the Si<sub>0.75</sub>Ge<sub>0.1875</sub>Sn<sub>0.0625</sub>/AlGaAs (Al fraction 0.25) interface on GaAs(001) was studied in ML-HSE06 with spin–orbit coupling (remark: this method failed a lab check), where its ΔE<sub>v</sub> (Si<sub>0.75</sub>Ge<sub>0.1875</sub>Sn<sub>0.0625</sub> relative to Al<sub>0.25</sub>Ga<sub>0.75</sub>As) equals 0.2 eV.
Within ML-HSE06 with spin–orbit coupling, the InGaAs (In fraction 0.375)/InAsP (P fraction 0.875) interface on Ge(001) (remark: this method failed a lab check) is found to have a ΔE<sub>v</sub> (In<sub>0.375</sub>Ga<sub>0.625</sub>As relative to InAs<sub>0.125</sub>P<sub>0.875</sub>) of 0.3 eV.
Within ML-HSE06 with spin–orbit coupling, the InGaAs (In fraction 0.75)/GaAs interface on GaAs(001) (remark: this method failed a lab check) is found to have a ΔE<sub>v</sub> (In<sub>0.75</sub>Ga<sub>0.25</sub>As relative to GaAs) of 0.3 eV.
the MgSe/In<sub>0.5625</sub>Ga<sub>0.4375</sub>P<sub>0.375</sub>Sb<sub>0.625</sub> interface on GaAs(110) was studied in ML-HSE06 with spin–orbit coupling (remark: this method failed a lab check), where its ΔE<sub>v</sub> (MgSe relative to In<sub>0.5625</sub>Ga<sub>0.4375</sub>P<sub>0.375</sub>Sb<sub>0.625</sub>) equals -2.5 eV.
Within ML-HSE06 with spin–orbit coupling, Al0.6875Ga0.3125P0.625Sb0.375/In0.1875Al0.625Ga0.1875P on GaAs(110) (remark: this method failed a lab check) is found to have a ΔE<sub>v</sub> (Al<sub>0.6875</sub>Ga<sub>0.3125</sub>P<sub>0.625</sub>Sb<sub>0.375</sub> relative to In<sub>0.1875</sub>Al<sub>0.625</sub>Ga<sub>0.1875</sub>P) of 0.8 eV.
Within ML-HSE06 with spin–orbit coupling, the AlAsSb (Sb fraction 0.1875)/In<sub>0.4375</sub>Al<sub>0.4375</sub>Ga<sub>0.125</sub>As interface on GaSb(001) (remark: this method failed a lab check) is found to have a ΔE<sub>v</sub> (AlAs<sub>0.8125</sub>Sb<sub>0.1875</sub> relative to In<sub>0.4375</sub>Al<sub>0.4375</sub>Ga<sub>0.125</sub>As) of 0.0 eV.
the In<sub>0.8125</sub>Al<sub>0.125</sub>Ga<sub>0.0625</sub>As/AlAsSb (Sb fraction 0.3125) interface on InAs(001) was studied in ML-HSE06 with spin–orbit coupling (remark: this method failed a lab check), where its ΔE<sub>v</sub> (In<sub>0.8125</sub>Al<sub>0.125</sub>Ga<sub>0.0625</sub>As relative to AlAs<sub>0.6875</sub>Sb<sub>0.3125</sub>) equals 0.0 eV.
Within ML-HSE06 with spin–orbit coupling, the AlAsSb (Sb fraction 0.1875)/Ge interface on Hg<sub>0.3125</sub>Mg<sub>0.6875</sub>S(110) (remark: this method failed a lab check) is found to have a ΔE<sub>v</sub> (AlAs<sub>0.8125</sub>Sb<sub>0.1875</sub> relative to Ge) of -1.0 eV.